Surrogate-model predictions (not first-principles results)

Crystal	Symmetry	Case	Method	Work function Φ [eV]
Sr2Si4W2C5	C2/m	(31-1) surface	ML-DFT (r2SCAN)	3.58
Ni₃FeSe₄	P-3m1, no. 164	(01-12)-oriented surface	ML-DFT (PBEsol)	5.11
MgAl₃	I4/mmm, no. 139	(112)-oriented surface	ML-DFT (r2SCAN)	3.90
TiMn3Cr4N4	P-62m	(10-10) surface	ML-DFT (r2SCAN)	4.01